Calculated results with some random noise added

formula, symmetry, system, functional, remark, result
TiO2, P42/mnm, "Hf diffusing interstitially, rutile, q = +4", approximate r²SCAN, "In r2SCAN a form with the displaced host atom further from the guest, or the host further rearranged, lies up to 0.6 eV below the lowest compact form", E_m along [0 0 1] 1.82 eV
β-Ga2O3, -, N–vacancy defect pair (N_{O}–V_{O}), approximate HSE, -, (+2/+3) thermodynamic transition level above the valence band edge 1.11 eV